Estimates from a network trained on simulations for real and hypothetical materials (not first-principles results):

[ML-r2SCAN] (0001)-oriented hexagonal ordered Nb0.5Ta0.5N surface (space group No. 194): WF = 4.7 eV
[ML-r2SCAN+rVV10 with HSE06 band edges] tetragonal ordered CdTe0.2S0.8 (space group No. 119), Ce substitutional on Cd (CeCd) (remark: further charges may be stable): (0/+) defect level above the top of the valence band = 1.3 eV